Estimated by a model fitted to DFT

With estimated r2SCAN+rVV10, we obtain for a Rh (111) coating on orthorhombic perovskite-structured LaScO₃ (010) (remark: this method failed a lab check: a work of adhesion's change between two substrates) a reversible work per unit area to separate the interface into two free surfaces of 1.58 J m⁻².

Calculations on ZrAl₃ (001) (I4/mmm)/YSi₂ (001) (I4₁/amd) with estimated r2SCAN+rVV10 yield a work per unit area to separate the interface into two free surfaces of 3.19 J m⁻².